Q: What does ML-r2SCAN meta-GGA give for MnV2Se2S2 (C2/m) (for T = 300 K)?
A: The frequency at which the normalised accumulated lattice thermal conductivity reaches 50% is 64.9 cm⁻¹.

Task: estimate the ML-r2SCAN meta-GGA result for PbS2O4 (P21/c) (for T = 300 K).
Answer: frequency at which the normalised accumulated lattice thermal conductivity reaches 50% 29.7 cm⁻¹

Q: What does ML-r²SCAN+rVV10 give for MgPoO3 (P21/m) (for T = 300 K)?
A: The frequency at which the normalised accumulated lattice thermal conductivity reaches 50% is 49.5 cm⁻¹.

Q: What does ML-r²SCAN+rVV10 give for CaMgP8 (P-1) (for T = 300 K)?
A: The frequency at which the normalised accumulated lattice thermal conductivity reaches 50% is 60.8 cm⁻¹.

Q: What does ML-r2SCAN meta-GGA give for BiSb3NCl3O4 (I4/mmm) (for T = 300 K)?
A: The frequency at which the normalised accumulated lattice thermal conductivity reaches 50% is 45.2 cm⁻¹.

Q: What does ML-r²SCAN+U give for Mg2Ni2SnPd6S16O2 (R3m) (for T = 300 K)?
A: The frequency at which the normalised accumulated lattice thermal conductivity reaches 50% is 45.6 cm⁻¹.

Q: What does ML-r²SCAN+rVV10 give for Ba5SrCaZn2S9 (P3221) (for T = 300 K)?
A: The frequency at which the normalised accumulated lattice thermal conductivity reaches 50% is 34.7 cm⁻¹.

Q: What does ML-r²SCAN+rVV10 give for SrMg2As2 (P-3m1) (for T = 300 K)?
A: The frequency at which the normalised accumulated lattice thermal conductivity reaches 50% is 72.1 cm⁻¹.

Q: What does ML-r²SCAN+rVV10 give for Cu2(OH)3F (P21/m) (for T = 300 K)?
A: The frequency at which the normalised accumulated lattice thermal conductivity reaches 50% is 62.7 cm⁻¹.

Task: estimate the ML-r2SCAN meta-GGA result for GeSi2As3 (Cm) (for T = 300 K).
Answer: frequency at which the normalised accumulated lattice thermal conductivity reaches 50% 52.3 cm⁻¹

Q: What does ML-r²SCAN+rVV10 give for SrY2S4 (Cmcm) (at 300 K)?
A: The frequency at which the normalised accumulated lattice thermal conductivity reaches 50% is 59.0 cm⁻¹.

Q: What does ML-r²SCAN+rVV10 give for Ba2SnBiP (P21/m) (for T = 300 K)?
A: The frequency at which the normalised accumulated lattice thermal conductivity reaches 50% is 24.7 cm⁻¹.

Task: estimate the ML-r2SCAN meta-GGA result for Cu2CoGeSe4 (I-4) (for T = 300 K).
Answer: frequency at which the normalised accumulated lattice thermal conductivity reaches 50% 34.3 cm⁻¹

Task: estimate the ML-r2SCAN meta-GGA result for Y2PdSe4 (Pbca) (for T = 300 K).
Answer: frequency at which the normalised accumulated lattice thermal conductivity reaches 50% 42.3 cm⁻¹

Task: estimate the ML-r²SCAN+U result for tantalum oxytrifluoride (TaOF3) (P212121) (for T = 300 K).
Answer: frequency at which the normalised accumulated lattice thermal conductivity reaches 50% 46.9 cm⁻¹

Task: estimate the ML-r²SCAN+rVV10 result for Ca2MgAsP (Cmc21) (for T = 300 K).
Answer: frequency at which the normalised accumulated lattice thermal conductivity reaches 50% 58.5 cm⁻¹

Task: estimate the ML-r2SCAN meta-GGA result for LiLaS2 (P21/c) (for T = 300 K).
Answer: frequency at which the normalised accumulated lattice thermal conductivity reaches 50% 40.9 cm⁻¹

Task: estimate the ML-r2SCAN meta-GGA result for Na2La2WO8 (P21/m) (for T = 300 K).
Answer: frequency at which the normalised accumulated lattice thermal conductivity reaches 50% 46.7 cm⁻¹

Task: estimate the ML-r2SCAN meta-GGA result for CaSnSe2 (R-3m) (for T = 300 K).
Answer: frequency at which the normalised accumulated lattice thermal conductivity reaches 50% 55.9 cm⁻¹

Q: What does ML-r2SCAN meta-GGA give for K2Zn3S4 (R3c) (for T = 300 K)?
A: The frequency at which the normalised accumulated lattice thermal conductivity reaches 50% is 37.4 cm⁻¹.

Q: What does ML-r2SCAN meta-GGA give for Mg3Hg2H10 (P21/c) (for T = 300 K)?
A: The frequency at which the normalised accumulated lattice thermal conductivity reaches 50% is 33.6 cm⁻¹.

Q: What does ML-r2SCAN meta-GGA give for MgAlSiO4(OH) (P21/c) (for T = 300 K)?
A: The frequency at which the normalised accumulated lattice thermal conductivity reaches 50% is 105 cm⁻¹.

Q: What does ML-r2SCAN meta-GGA give for CsGaP2 (P21/c) (for T = 300 K)?
A: The frequency at which the normalised accumulated lattice thermal conductivity reaches 50% is 38.6 cm⁻¹.

Task: estimate the ML-r2SCAN meta-GGA result for P2TeO4 (I4/m) (for T = 300 K).
Answer: frequency at which the normalised accumulated lattice thermal conductivity reaches 50% 42.4 cm⁻¹